Learned estimates of DFT results for possibly hypothetical materials (not calculations)

ML-r2SCAN meta-GGA run on YMg2MnH8 [P-3m1] finished: electron effective mass = 0.78 m_0
ML-HSE06 hybrid DFT run on monoclinic KTl₂Pt₂I₅Cl₆ [P2/m] finished: estimated band-gap energy = 1.78 eV
ML-HSE06 hybrid DFT run on monoclinic ZnSbP [C2], vacancy on the Sb sublattice (V_Sb) (remark: further charges may be stable) finished: charge-state transition level (+1/0) referenced to the VBM = 0.63 eV
ML-r2SCAN+rVV10 with HSE06 band edges run on hexagonal ordered Ca₁.₅Sr₁.₅SbN [P6₃/mmc], vacancy on the N sublattice (V_N), optimal growth conditions for forming the defect (remark: further charges may be stable) finished: formation energy with the Fermi level at midgap = 0.08 eV
ML-r2SCAN meta-GGA run on Bi3Ni on amorphous SiO2 (remark: a learned potential made the glass) finished: unrelaxed Wad = 0.04 J m-2
ML-r2SCAN meta-GGA run on amorphous Al54Si46 oxynitride with 37% N (remark: a learned potential made the glass) finished: dielectric constant κ (static) = 8.0
ML-r2SCAN+U run on tetragonal CaNi₂V₂O₈ [I4₁cd] finished: hole eff. mass = 7.7 m_0
ML-HSE06+SOC run on AlAs/Al₀.₄₃₇₅Ga₀.₅₆₂₅As₀.₉₃₇₅Sb₀.₀₆₂₅, strained to GaAs (001) (remark: this method failed a lab check) finished: ΔEc (Al₀.₄₃₇₅Ga₀.₅₆₂₅As₀.₉₃₇₅Sb₀.₀₆₂₅ relative to AlAs) = 0.26 eV
ML-HSE06+SOC run on GaSb₀.₈₇₅As₀.₁₂₅/In₀.₂₅Al₀.₁₈₇₅Ga₀.₅₆₂₅As₀.₂₅Sb₀.₇₅, strained to InAs₀.₅P₀.₅ (001) (remark: this method failed a lab check) finished: ΔEc (In₀.₂₅Al₀.₁₈₇₅Ga₀.₅₆₂₅As₀.₂₅Sb₀.₇₅ relative to GaAs₀.₁₂₅Sb₀.₈₇₅) = -0.02 eV
ML-HSE06 hybrid DFT run on K2La7PuSnTe12 [P2/m] finished: estimated band-gap energy = 1.03 eV
ML-r2SCAN meta-GGA run on Ta3Sb on GaN(10-10) finished: interfacial energy = 1.14 J m-2
ML-r2SCAN+rVV10 run on orthorhombic Ge₃TeS₂ [Cmc2₁] finished: hole eff. mass = 0.56 m_0